Properties predicted by machine learning for materials that may not exist (not first-principles results).

At the ML-r²SCAN level, Ir in Ni at 550 K shows a free energy of segregation to grain boundaries of -0.2 eV. According to ML-HSE, a (131) slab of Sr6Te3OS2 (space group C2/m) (from the bulk band edges) has an ionization energy of 4.4 eV. At the ML-r²SCAN+rVV10 level, C20H10RuN12 (space group P-1) shows a predicted band gap of 1.7 eV. At the ML model of the study of a defect (r²SCAN+rVV10, against HSE06's band edges) level, an interstitial Ag atom in Al2Zn3TeSeS7 (space group R3) (remark: further charges may be stable) shows a defect's formation energy in mid-gap, under the growth that favours it of 1.1 eV. At the ML-r²SCAN level, a (112) slab of CaCdOS (space group Pmma) shows a surface energy of 0.7 J/m². At the ML-r²SCAN+rVV10 level, the Co (0001)/MoB2 (10−14) interface (remark: this method failed a lab check) shows a work of separation of 3.9 J/m². According to ML-r²SCAN, Au and Pt on each other's sites in LaPtAu2 (space group Cmcm) (charge: 0) has an energy to exchange two nearby atoms of 0.2 eV. According to ML-r²SCAN, a (112) slab of Ta2Si (space group I4/mcm) has a surface energy of 2.7 J/m². According to ML-RPBE, the (11-22) surface of Mn6Ga2Si2Ge (space group P-62m) has an adsorption energy of OH by RPBE of -0.6 eV. According to ML-r²SCAN+rVV10, rock-salt KF (100)/P2Te2Se (0001) [R-3m] (remark: this method failed a lab check) has a work of separation of 0.2 J/m². According to ML-GGA-PBEsol, Na2ScBi3N6F2 (space group Cmcm) has a formation energy of -0.7 eV per atom. At the ML-r²SCAN level, Sc6NiIr5 (space group Cmmm) shows a bulk modulus of 168 GPa.